Output of a DFT surrogate for real and hypothetical materials:

Q: What does ML-r²SCAN give for a pair of Re_Zr and Zr_Re antisite defects in Re₇Zr₂N₁₄ (Ama2) (charge: 0)?
A: The ΔE for site exchange of a nearby atom pair is 3.17 eV.

Q: What does ML-r2SCAN+U give for a pair of Lu_Ni and Ni_Lu antisite defects in perovskite lutetium nickelate (Pnma) (charge: 0)?
A: The ΔE for site exchange of a nearby atom pair is 2.59 eV.

Task: estimate the ML-r²SCAN result for a pair of Hg_Ga and Ga_Hg antisite defects in GaHgAsSe (C2/m) (charge: 0).
Answer: ΔE for site exchange of a nearby atom pair 0.90 eV

Task: estimate the ML-r2SCAN+rVV10 result for Al and La on each other's sites in La3AlC (Pm-3m) (charge: 0).
Answer: ΔE for site exchange of a nearby atom pair 3.16 eV